Estimated by a model fitted to DFT

ferroelectric orthorhombic HfO$_2$, F interstitial complexed with Si substituting for O
functional: surrogate HSE
association energy (E$_F$ at the CBM, positive means attraction): 0.36 eV

wurtzite GaN (P63mc), Fe on Ga's site next to Lu on Ga's site
functional: ML-predicted HSE
association energy (Fe$_{Ga}^{-1}$ + Lu$_{Ga}^{0}$ -> (Fe$_{Ga}$-Lu$_{Ga}$)$^{-1}$, positive means attraction): 0.13 eV

theta-Al2O3 (C2/m), S on O's site next to Sn on Al's site
functional: estimated HSE
association energy (neutral pair from neutral constituents, positive means attraction): 0.53 eV

ZrO2 (P21/c), Se migration by the interstitial mechanism, monoclinic, charge -2
functional: ML-estimated HSE
migration barrier: 1.93 eV